Predictions of a model fitted to DFT for materials that may not exist

* Sc2O2Se in I4/mmm: ML-r²SCAN electronic permittivity by r2SCAN 7.10
* AmFr2Te3O12 in R-3m: ML-r²SCAN electronic permittivity 4.21
* PuBO3 in P2_1/m: ML-HSE electronic permittivity 3.62
* CoLi4PoO6 in C2: ML-r²SCAN+rVV10 and HSE06 electronic permittivity 4.08
* Sr3P4O14 in C2/c: ML-HSE06, on the structure from r²SCAN electronic permittivity in HSE06 2.41
* Na13P4N10F3 in Fm-3m: ML-HSE electronic permittivity 2.85
* AuAlSe2 in I-42d: ML-HSE electronic permittivity 7.32
* MgZrPt2Sb2 in I-42d: ML-r²SCAN electronic permittivity 19.5
* CrMgTl2F6 in I4/mmm: ML-HSE electronic permittivity 2.94
* Mo3HgSe6 in P-6m2: ML-r²SCAN electronic permittivity by r2SCAN 13.2
* KLiTiS3 in C2/c: ML-r²SCAN electronic permittivity by r2SCAN 5.65
* ordered CdSe0.5S0.5 in R3m: ML-HSE electronic permittivity 5.64
* Na3NF6 in P63mc: ML-r²SCAN electronic permittivity 1.91
* TiKF6 in R-3: ML-HSE electronic permittivity 2.17
* C19H13N in C2/c: ML-r²SCAN electronic permittivity 3.21
* ZnYAlS4 in Imma: ML-r²SCAN electronic permittivity 6.01